NbO(110) on a TeO$_{3}$(01$\bar{1}$2) substrate by ML-r2SCAN+rVV10 with HSE06 band edges (remark: this method failed a lab check) -> electron barrier -0.13 eV
Sn$_{3}$CdS$_{4}$ [P$\bar{4}$3m, #215], at 300 K by ML-r2SCAN meta-GGA -> isotopically pure lattice thermal conductivity 1.52 W/(m K)